{"formula": "BeO(10-10)/hexagonal CuAlO2(10-10)", "xc": "ML-r2SCAN+rVV10 with HSE06 band edges", "valence offset (film less substrate) [eV]": -2.51}
{"formula": "HfSe2(0001)/La3TaO7(110)", "xc": "ML-r2SCAN+rVV10 with HSE06 band edges", "valence offset (film less substrate) [eV]": 0.36}
{"formula": "CdTe(110)/GeO(001) [P4/nmm]", "xc": "ML-r2SCAN+rVV10 with HSE06 band edges", "valence offset (film less substrate) [eV]": -0.61}
{"formula": "Sc2Te3(001)/Y3Al5O12(110)", "xc": "ML-r2SCAN+rVV10 with HSE06 band edges", "valence offset (film less substrate) [eV]": 3.78}